According to ML-r2SCAN+rVV10 and r2SCAN, BaCa2P2 (P-3m1) has an electron polaron mass of 0.83 m_e.
At the ML-r2SCAN level, LiZn(MoO4)F (Pnma) shows an electron polaron mass of 11.3 m_e.
At the ML-r2SCAN level, ZnCd₃Ge₆Pd₂O₁₂ (R-3m, no. 166) shows an electron polaron mass of 0.81 m_e.
At the ML-r2SCAN level, Cu2CoSiSe3S (Cm) shows an electron polaron mass of 1.34 m_e.
At the ML-r2SCAN level, Rb3Ga2F9 (P63/mmc) shows an electron polaron mass of 1.93 m_e.
At the ML-r2SCAN level, SrCaSi (Pnma) shows an electron polaron mass of 0.300 m_e.
According to ML-r2SCAN, BeSb2O6 (P-31m) has an electron polaron mass of 0.371 m_e.
At the ML-r2SCAN level, Au₂InO₄Cl (P4/mmm, no. 123) shows an electron polaron mass of 1.06 m_e.
According to ML-r2SCAN, IrBaNaH₆ (F-43m, no. 216) has an electron polaron mass of 1.47 m_e.
At the ML-r2SCAN level, BaSb₂O₄ (R-3c, no. 167) shows an electron polaron mass of 4.9 m_e.
According to ML-r2SCAN, SrMg3Cd4S8 (Pmc21) has an electron polaron mass of 0.300 m_e.
At the ML-r2SCAN level, MgAgAs-type PdDySb shows an electron polaron mass of 0.56 m_e.
According to ML-r2SCAN, BHfTaO₆ (P-31c, no. 163) has an electron polaron mass of 1.91 m_e.
According to ML-r2SCAN, BaBeO2 (I-42d) has an electron polaron mass of 1.74 m_e.
According to ML-r2SCAN, LiNbO2F2 (P21/c) has an electron polaron mass of 13.9 m_e.
According to ML-r2SCAN+rVV10 and r2SCAN, AgNaCsBr₃ (P2₁/m, no. 11) has an electron polaron mass of 0.77 m_e.
According to ML-r2SCAN, Be₇C₂N₂ (Pmma, no. 51) has an electron polaron mass of 0.401 m_e.
According to ML-r2SCAN+rVV10 and r2SCAN, LuYBa₃Te₆ (R-3c, no. 167) has an electron polaron mass of 1.24 m_e.
According to ML-r2SCAN, ZnP (P4₂/mnm, no. 136) has an electron polaron mass of 0.291 m_e.
According to ML-r2SCAN, Na₂CO₃ (C2/c, no. 15) has an electron polaron mass of 1.37 m_e.
At the ML-r2SCAN level, BaLa2Sc2O7 (P42/mnm) shows an electron polaron mass of 2.06 m_e.
According to ML-r2SCAN, AgSrSeF (P4/nmm, no. 129) has an electron polaron mass of 0.41 m_e.
At the ML-r2SCAN+rVV10 and r2SCAN level, SnCsSe₃ (P-1, no. 2) shows an electron polaron mass of 0.79 m_e.
At the ML-r2SCAN level, Ba2P2S6 (P21/c) shows an electron polaron mass of 3.04 m_e.
According to ML-r2SCAN, MoZnY₂O₇ (P4₂/mnm, no. 136) has an electron polaron mass of 4.4 m_e.
At the ML-r2SCAN+rVV10 and r2SCAN level, Sr3Ca5Te8 (R-3m) shows an electron polaron mass of 0.45 m_e.
At the ML-r2SCAN level, ZnHoSrBaP₇ (P-1, no. 2) shows an electron polaron mass of 0.50 m_e.
According to ML-r2SCAN, In₂Cd₃Mg₄S₁₀ (P-4m2, no. 115) has an electron polaron mass of 0.274 m_e.
According to ML-r2SCAN, GaNa₃O₃ (P2₁/c, no. 14) has an electron polaron mass of 0.67 m_e.
At the ML-r2SCAN level, MgSi₁₅Ge₁₀As₅P (P1, no. 1) shows an electron polaron mass of 0.346 m_e.
According to ML-r2SCAN, TiBiSbO₆ (P-31c, no. 163) has an electron polaron mass of 1.46 m_e.
At the ML-r2SCAN level, LiBe4SbO7 (P63mc) shows an electron polaron mass of 0.84 m_e.